Estimates, from a fitted model

# ML-estimated lattice thermal conductivity [W m⁻¹ K⁻¹]
NaSe2Y | 3.15
Bi2YbZn2 [P-3m1, trigonal] | 2.15
Y4Ge3Cd4S14 | 1.67
BaFe2Sb2 | 2.69
Cu4GdP2 | 2.00
As2MnYb2 [Cmc2_1, orthorhombic] | 3.00
K2Se2 [P-62m] | 0.78
AgSn2 | 0.94
Zn3Zr | 6.1
HfNi5P3 | 3.88
AgMgP | 1.78
AsO3Ti3 | 6.3
AgSbO2 | 1.78
Bi6Ca5In2 | 0.86
Sn0.988Al0.012S | 1.06
Fe5Co0.98Ni0.02 | 39.2
Fe2NiS4 | 7.7
AgPbSbSe3 | 0.398